Surrogate-model predictions

YH$_{2}$(111) (Fm$\bar{3}$m) on top of Hf$_{2}$Si(101) (I4/mcm) was studied in ML-estimated r2SCAN+rVV10, where its work of separation equals 2.08 J/m².
Within ML-estimated r2SCAN+rVV10, Zr$_{3}$Si(100) (P4$_{2}$/n) on top of FeS$_{2}$(100) (Pa$\bar{3}$) (remark: this method failed a lab check: work of separation) is found to have a work of separation of 3.31 J/m².
Within ML-estimated r2SCAN+rVV10, Fdd2 PdF4(100) on Fm-3m RbF(100) is found to have a work of separation of 0.57 J/m².
SrSn$_{2}$As$_{2}$(0001) (R$\bar{3}$m) on top of TiC(100) (Fm$\bar{3}$m) was studied in ML-estimated r2SCAN+rVV10, where its work of separation equals 0.74 J/m².
Within ML-estimated r2SCAN+rVV10, GeS(001) (Pnma) on top of GeO$_{2}$(100) (P4$_{2}$/mnm) is found to have a work of separation of 0.42 J/m².
AgI(110) (F$\bar{4}$3m) on top of BaSrTi$_{2}$O$_{6}$(100) (I4mm) [perovskite (110)] was studied in ML-estimated r2SCAN+rVV10, where its work of separation equals 0.57 J/m².
Bi(0001) (R$\bar{3}$m) on top of Ru(10$\bar{1}$0) (P6$_{3}$/mmc) was studied in ML-estimated r2SCAN+rVV10, where its work of separation equals 2.23 J/m².
HoTl(111) (Pm$\bar{3}$m) on top of ScB$_{2}$(10$\bar{1}$1) (P6/mmm) was studied in ML-estimated r2SCAN+rVV10, where its work of separation equals 2.31 J/m².
Within ML-estimated r2SCAN+rVV10, Au(100) (Fm$\bar{3}$m) on top of InSbS$_{3}$(001) (Pnma) (remark: this method failed a lab check: work of separation) is found to have a work of separation of 0.66 J/m².
Within ML-estimated r2SCAN+rVV10, MnPd(110) (P4/mmm) on top of SrSn(111) (Cmcm) is found to have a work of separation of 1.87 J/m².
WB$_{2}$(0001) (P6$_{3}$/mmc) on top of Ba$_{4}$As$_{2}$O(001) (I4/mmm) was studied in ML-estimated r2SCAN+rVV10 (remark: this method failed a lab check: work of separation), where its work of separation equals 1.59 J/m².
Within ML-estimated r2SCAN+rVV10, MgAu(100) (Pm$\bar{3}$m) on top of Ca$_{3}$GeO(121) (Imma) (remark: this method failed a lab check: work of separation) is found to have a work of separation of 1.64 J/m².
SrMoO$_{4}$(001) (I4$_{1}$/a) on top of SrCeN$_{2}$(10$\bar{1}$4) (R$\bar{3}$m) was studied in ML-estimated r2SCAN+rVV10, where its work of separation equals 1.01 J/m².
Within ML-estimated r2SCAN+rVV10, PdAs$_{2}$(111) (Pa$\bar{3}$) on top of Mg$_{4}$Nb$_{2}$O$_{9}$(0001) (P$\bar{3}$c1) (remark: this method failed a lab check: work of separation) is found to have a work of separation of 0.91 J/m².
Within ML-estimated r2SCAN+rVV10, CuAl$_{2}$(110) (I4/mcm) on top of BeO(11$\bar{2}$0) (P6$_{3}$mc) (remark: this method failed a lab check: work of separation) is found to have a work of separation of 0.65 J/m².
TaSi$_{2}$(0001) (P6$_{4}$22) on top of Co$_{2}$B(110) (I4/mcm) was studied in ML-estimated r2SCAN+rVV10, where its work of separation equals 4.89 J/m².
Os(10$\bar{1}$0) (P6$_{3}$/mmc) on top of TaNi$_{2}$(001) (I4/mmm) was studied in ML-estimated r2SCAN+rVV10, where its work of separation equals 5.42 J/m².
Within ML-estimated r2SCAN+rVV10, V$_{3}$Sn(100) (Pm$\bar{3}$n) on top of ErMg(100) (Pm$\bar{3}$m) is found to have a work of separation of 2.85 J/m².
Within ML-estimated r2SCAN+rVV10, Y$_{2}$C(0001) (R$\bar{3}$m) on top of Nb$_{3}$Ge(111) (Pm$\bar{3}$n) is found to have a work of separation of 2.53 J/m².
LaPb$_{3}$(100) (Pm$\bar{3}$m) on top of Ta$_{3}$Al$_{2}$C(100) (P4$_{1}$32) was studied in ML-estimated r2SCAN+rVV10, where its work of separation equals 2.55 J/m².
Within ML-estimated r2SCAN+rVV10, FeNi$_{3}$(110) (Pm$\bar{3}$m) on top of PbS(100) (Fm$\bar{3}$m) (remark: this method failed a lab check: work of separation) is found to have a work of separation of 2.11 J/m².
Pb(111) in contact with Ni$_{2}$Si(100) was studied in ML-estimated r2SCAN+rVV10 (remark: this method has passed no lab check, and failed one on pairs that react), where its work of separation equals 1.85 J/m².
Within ML-estimated r2SCAN+rVV10, Nb$_{3}$Se$_{4}$(10$\bar{1}$0) (P6$_{3}$/m) on top of La(0001) (P6$_{3}$/mmc) is found to have a work of separation of 1.76 J/m².
Within ML-estimated r2SCAN+rVV10, Ru$_{2}$Si(001) (Pnma) on top of TaN(10$\bar{1}$0) (P$\bar{6}$2m) is found to have a work of separation of 4.39 J/m².